Surrogate-model predictions

compound  method  remark  ideal work of separation (W_sep) [J/m²]
Fm-3m BaF2(110) covered by P63/mmc Co(0001)  ML-estimated r2SCAN+rVV10  this method failed a lab check: work of separation  0.42
P63/mmc BaAgP(10-10) covered by Fm-3m CoSi2(110)  ML-estimated r2SCAN+rVV10  this method failed a lab check: work of separation  1.33
F-43m LuNiSb(110) covered by Cmcm YBO3(100)  ML-estimated r2SCAN+rVV10  -  2.05
Pmc21 AlInN2(010) [wurtzite (10-10)] covered by Pm-3n Mo3Si(100)  ML-estimated r2SCAN+rVV10  this method failed a lab check: work of separation  2.94
Cmce Ga(001) covered by P-6m2 ZrTe(11-20)  ML-estimated r2SCAN+rVV10  -  1.36
Pnma NiSi(001) covered by Pm-3m AuZn(100)  ML-estimated r2SCAN+rVV10  -  2.56
Fm-3m VH2(111) covered by P63/mmc Cr2AlC(0001)  ML-estimated r2SCAN+rVV10  -  4.46
Pa-3 MgTe2(100) covered by I4/mmm WSi2(001)  ML-estimated r2SCAN+rVV10  this method failed a lab check: work of separation  0.91
I41/a BaMoO4(001) covered by Pm-3m FeCo(110)  ML-estimated r2SCAN+rVV10  this method failed a lab check: work of separation  1.2
P63/mmc CrSb(10-10) covered by Fm-3m Au(100)  ML-estimated r2SCAN+rVV10  -  1.91
R-3m KDyS2(10-14) covered by Pm-3m NbO(110)  ML-estimated r2SCAN+rVV10  this method failed a lab check: work of separation  1.26
Pm-3m TiRe(111) covered by Pm-3m AuZn(111)  ML-estimated r2SCAN+rVV10  -  4.38
P42/mnm MgF2(101) covered by Fm-3m ZrC(100)  ML-estimated r2SCAN+rVV10  this method failed a lab check: work of separation  0.64
R-3m Ti5Al2C3(0001) covered by I4/mmm TaNi2(112)  ML-estimated r2SCAN+rVV10  -  4.67
P4/mbm YB4(100) covered by Pm-3m FeCo(110)  ML-estimated r2SCAN+rVV10  -  2.55
R-3m KPrS2(10-14) covered by I-42d CuGaTe2(110)  ML-estimated r2SCAN+rVV10  -  0.41